Properties predicted by machine learning for materials that may not exist (not first-principles results):

[ML-r2SCAN] CaRu₃O₇ [P2₁/m], neutral missing Ru atom, ruthenium-rich environment: E_form = 2.9 eV
[ML-r2SCAN] La₂MnRh₄Ge₃ [P4̄m2]: bulk modulus K = 134 GPa
[ML-r2SCAN] AuGa/CdZnTe₂(110) contact: interfacial energy = 0.6 J m⁻²
[ML-r2SCAN] Th2TaOs5O2 [I4/mmm]: ΔHf = -1.2 eV/atom
[ML-r2SCAN with HSE06 band edges] TaIr₃/GaAs(001) contact (remark: this method failed a lab check): n-type Schottky barrier = 0.6 eV
[ML-r2SCAN+rVV10] Ta₂Pd₃Se₈ [Pbam], neutral missing Se atom, selenium-rich environment: E_form = 2.2 eV
[ML-HSE06] Re₃CoRu [Pmma]: estimated band gap = 0.0 eV
[ML-r2SCAN] Pd₂In₃ [P3̄m1], neutral missing Pd atom, palladium-rich environment: E_form = 1.4 eV
[ML-r2SCAN+rVV10] SnGe₂Te₃ [P3m1], absolute temperature 300 K: lattice contribution to thermal conductivity in the isotopically pure limit = 1.8 W/(m·K)
[ML-r2SCAN+rVV10] GdUTe₆ [Amm2], (0 0 1) facet: WF = 5.1 eV
[ML-PBEsol] SnCuMg2 [Cmme], (001) surface: surface energy γ = 0.7 J m⁻²
[ML-r2SCAN+U] Ni2PdGeO6 [R3], at 300 K: lattice contribution to thermal conductivity in the isotopically pure limit = 21 W/(m·K)
[ML-HSE06 + SOC] In0.625Ga0.375As/In0.9375Al0.0625As0.4375Sb0.5625 on InAs0.6875P0.3125(001) (remark: this method failed a lab check): valence-band edge of In₀.₆₂₅Ga₀.₃₇₅As above that of In₀.₉₃₇₅Al₀.₀₆₂₅As₀.₄₃₇₅Sb₀.₅₆₂₅ = -0.5 eV
[ML-r2SCAN+rVV10] CoAl(110) on top of MgCO₃(101̄4) (remark: this method failed a lab check): work of separation = 0.4 J m⁻²
[ML-r2SCAN] CdTe [F-43m]: ion-clamped dielectric constant (r²SCAN) = 7.5
[ML-r2SCAN+rVV10 with HSE06 band edges] Sb(0001) on top of NaTaO₃(001): n-type Schottky barrier = 0.6 eV